Estimated by a model fitted to DFT

compound	method	remark	ideal work of separation [J/m2]
NdPt2(111)/Ta4AlC3(0001) interface	ML-estimated r2SCAN+rVV10	-	3.88
LuRh2(111)/SrSb2O6(11-20) interface	ML-estimated r2SCAN+rVV10	this method failed a lab check: work of separation	3.96
SnF4(001)/ZnAl2Te4(100) interface	ML-estimated r2SCAN+rVV10	-	0.67
CaGeN2(110)/LuNbO4(010) interface	ML-estimated r2SCAN+rVV10	-	1.2
Im-3m Mo(100) on Fm-3m Cs2TeBr6(111)	ML-estimated r2SCAN+rVV10	this method failed a lab check: work of separation	1.42
AlInAs2(100) [zincblende (110)]/K2Te(110) interface	ML-estimated r2SCAN+rVV10	-	0.56
Ni(111)/TaB2(10-11) interface	ML-estimated r2SCAN+rVV10	-	4.38
CoSi2(110)/Co2AlSi2(11-20) interface	ML-estimated r2SCAN+rVV10	-	4.07
Cr3C(010)/MgPd(100) interface	ML-estimated r2SCAN+rVV10	-	4.14
Fd-3m LaRu2(110) on Pm-3m HoTl(110)	ML-estimated r2SCAN+rVV10	-	3.1
CoSn2(110)/ZnO2H2(001) interface	ML-estimated r2SCAN+rVV10	this method failed a lab check: work of separation	0.91
Fm-3m Pt(111) on P4/mbm V3B2(110)	ML-estimated r2SCAN+rVV10	-	6.17
CuAu(101)/B-terminated TiB2(0001) (aluminium diboride type) stack	ML-estimated r2SCAN+rVV10	this method has passed no lab check, and failed one on pairs that react	3.31
TiGe2(010)/Cu6Sn5(110) interface	ML-estimated r2SCAN+rVV10	-	1.83
P63/mmc Ti(0001) on I-4 Ti3Ge(101)	ML-estimated r2SCAN+rVV10	-	4.09
Pnma NdScO3(100) on Fm-3m LiBr(100)	ML-estimated r2SCAN+rVV10	-	0.67
RbSmO2(10-14)/YAlO3(001) interface	ML-estimated r2SCAN+rVV10	-	1
CoGe(001)/BaSnO3(100) interface	ML-estimated r2SCAN+rVV10	this method failed a lab check: work of separation	2
HfRu(111)/ZrTe3(001) interface	ML-estimated r2SCAN+rVV10	-	2.33
ZrS(001)/SiO2(001) (P41212) interface	ML-estimated r2SCAN+rVV10	this method failed a lab check: work of separation	1.41
Os(0001)/Ta2N(11-2-1) interface	ML-estimated r2SCAN+rVV10	-	5.17
LaPt2(111)/Pd2Si(11-21) interface	ML-estimated r2SCAN+rVV10	-	2.98
Cmcm ScGe(111) on P63/mmc Ru(10-10)	ML-estimated r2SCAN+rVV10	-	3.8
Cu3Au(111)/Sn(110) interface	ML-estimated r2SCAN+rVV10	-	1.98